Sr3As2 (space group P-3m1) | ML-r2SCAN+rVV10 | c-axis electron effective mass 0.45 m_e
Pt3SeS8 (space group R-3m) | ML-r2SCAN+rVV10 | c-axis electron effective mass 0.69 m_e
LiHoS2 (space group R-3m) | ML-r2SCAN+rVV10 | c-axis electron effective mass 0.56 m_e
Fr3TiH7 (space group Fmm2) | ML-DFT-r2SCAN | c-axis electron effective mass 1.21 m_e
Sr3InCrO6 (space group R-3c) | ML-r2SCAN+U | c-axis electron effective mass 0.35 m_e
CdPdCl6 (space group R-3) | ML-DFT-r2SCAN | c-axis electron effective mass 2.64 m_e
CuSnMoO6 (space group P-31c) | ML-r2SCAN+U | c-axis electron effective mass 5.9 m_e
Tl2AsF5 (space group Cmcm) | ML-r2SCAN+rVV10 | c-axis electron effective mass 0.73 m_e
AgSrRhF6 (space group P312) | ML-DFT-r2SCAN | c-axis electron effective mass 6.9 m_e
Mg6OF11 (space group Amm2) | ML-r2SCAN+U | c-axis electron effective mass 6.7 m_e
Na2KInF6 (space group R3) | ML-DFT-r2SCAN | c-axis electron effective mass 0.65 m_e
Si2H3KS3 (space group P21/c) | ML-r2SCAN+rVV10 | c-axis electron effective mass 1.32 m_e
RbAcW2O7 (space group P4/mmm) | ML-r2SCAN+U | c-axis electron effective mass 5.4 m_e
C8H18N2CoGa2 (space group Pc) | ML-r2SCAN+rVV10 | c-axis electron effective mass 10.4 m_e
BaCa2Se3 (space group P-3m1) | ML-r2SCAN+rVV10 | c-axis electron effective mass 0.46 m_e
BaInAlSe4 (space group P4/nbm) | ML-r2SCAN+rVV10 | c-axis electron effective mass 0.29 m_e
Sr3GeSe4 (space group Pmm2) | ML-r2SCAN+rVV10 | c-axis electron effective mass 0.50 m_e
potassium amide (space group Fddd) | ML-DFT-r2SCAN | c-axis electron effective mass 0.46 m_e
ordered AuBr0.75Cl0.25 (space group Cmm2) | ML-r2SCAN+rVV10 | c-axis electron effective mass 0.56 m_e
LiIn2SnAsSe5 (space group I-4) | ML-r2SCAN+rVV10 | c-axis electron effective mass 0.62 m_e
Ti2(SeO4)3 (space group R-3) | ML-r2SCAN+U | c-axis electron effective mass 9.8 m_e
LuCuTeS (space group P3m1) | ML-DFT-r2SCAN | c-axis electron effective mass 1.02 m_e
Cs3Re2NCl10 (space group Cm) | ML-r2SCAN+rVV10 | c-axis electron effective mass 7.3 m_e
K2LiCoCl6 (space group P-3m1) | ML-r2SCAN+U+rVV10 | c-axis electron effective mass 5.4 m_e